# Machine-learning estimates for known or invented materials (not calculations)

[ML-r2SCAN] amorphous N39B31Si30 oxide (remark: a learned potential made the glass): static dielectric constant = 5.03
[ML-RPBE] LaIr3Pd2 (P6/mmm), (10-11) surface plane: adsorption energy of O by RPBE = -0.37 eV
[ML-r²SCAN with HSE06's shift] a-Hf0.63Al0.25Ta0.12Ox (remark: a learned potential made the glass; this method failed a lab check): predicted Tauc gap = 5.12 eV
[ML-DD-RSH-CAM] Ca2SiSe4 (Pnma), Al_{Ca} (remark: further charges may be stable): transition level above valence band (+1/0) = 3.16 eV
[ML-r²SCAN+rVV10] a-Si-Y-Al-O-N (cation ratio Si:Y:Al = 71:24:5, N/(N+O) = 0.5) (remark: a learned potential made the glass): density = 3.50 g/cm³
[ML-r2SCAN] Ge2TeS3 (I-4), neutral v_{Ge}, Ge-rich: formation energy = 1.83 eV
[ML-r²SCAN+rVV10 with HSE06 band edges] single-layer platinum disulfide/vanadium nitride (100) (remark: this method failed a lab check): electron barrier = 0.65 eV
[ML-r2SCAN] Na4MgSn3S8 (R-3m): shear modulus = 30.1 GPa
[an ML model of a learned potential] amorphous Al79Cr11Sc10 oxynitride with 20% N: density = 3.21 g/cm³
[ML-r²SCAN+rVV10] a-Zr–As–Te (25 at.% Zr, 24 at.% As and 51 at.% Te) (remark: a learned potential made the glass): formation energy = -0.42 eV/atom
[ML-r2SCAN] Ti3Co4Sb3 (Imm2): formation energy = -0.44 eV per atom
[ML-HSE06 with spin–orbit coupling] GaAsSb (Sb content 37.5%)/Zn0.125Mg0.875S0.375Se0.625, (110) orientation, at the in-plane lattice constant of In0.5625Al0.4375As (remark: this method failed a lab check): hole barrier from the first layer into the second = 2.25 eV